ML-r2SCAN+rVV10 with HSE06 band edges gives InGa$_3$N$_4$(010) [wurtzite (11-20)] covered by cubic GeTe(110) a valence band offset E$_v$(GeTe) − E$_v$(InGa$_3$N$_4$) of 1.99 eV. ML-r2SCAN+rVV10 predicts that ordered Ge$_{0.5}$Si$_{0.5}$Se$_2$ (space group P$\bar{4}$2m, tetragonal) (at T = 300 K) has an isotope-pure lattice thermal conductivity (LTC) of 6.9 W/m·K. ML-HSE06+SOC gives an In$_{0.375}$Ga$_{0.625}$As$_{0.3125}$P$_{0.6875}$/GeSn (Sn content 12.5%) heterostructure, coherently strained to (001)-oriented AlAs$_{0.4375}$Sb$_{0.5625}$ (remark: this method failed a lab check) a conduction band offset E$_c$(Ge$_{0.875}$Sn$_{0.125}$) − E$_c$(In$_{0.375}$Ga$_{0.625}$As$_{0.3125}$P$_{0.6875}$) of -0.31 eV. ML-DFT (r2SCAN) gives CaIrIn (space group C2/m, monoclinic) a shear modulus of elasticity of 29.1 GPa. ML-r2SCAN with HSE06 band edges predicts that a chromium dopant on a phosphorus site (Cr$_{\mathrm{P}}$) in SrCa$_4$P$_8$ (space group C2/m, monoclinic) (under the most favorable growth conditions for the defect) (remark: further charges may be stable) has a formation energy with the Fermi level at midgap of 2.27 eV. ML-DFT (r2SCAN) predicts that the (111) surface of Na2Mn(NH2)4 (space group P21/c) has an IP of 3.08 eV. an ML model of the study of adsorption in HSE06+D4 (starting from r2SCAN's structures) predicts that the (010) surface of Cu10Ag3TePPd3 (space group Amm2) has a HSE06-D4 adsorption energy of CO of -1.05 eV. ML-r2SCANh gives AgAsO$_3$ (space group C2/c, monoclinic) (remark: without LO-TO splitting) a highest Γ-point phonon frequency of 936 cm⁻¹. ML-r2SCAN+rVV10 with HSE06 band edges gives La(111) on SrO-ended SrTiO3(001) (cubic perovskite structure) a Schottky barrier to the conduction band of 0.05 eV. ML-hybrid DFT (HSE06) predicts that a manganese dopant on an antimony site (Mn$_{\mathrm{Sb}}$) in LaPdSb (space group F$\bar{4}$3m, cubic) (remark: further charges may be stable) has a (0/-1) charge transition level above the VBM of 0.09 eV. ML-r2SCAN+rVV10 gives ordered Hf$_{0.5}$Ti$_{1.5}$S$_3$ (space group R$\bar{3}$, rhombohedral) a shear modulus of elasticity of 56 GPa. ML-hybrid DFT (HSE06) gives the (211) Pb$_9$TiO$_{11}$ surface (space group P4, tetragonal) (from the bulk band edges) an IP of 5.34 eV.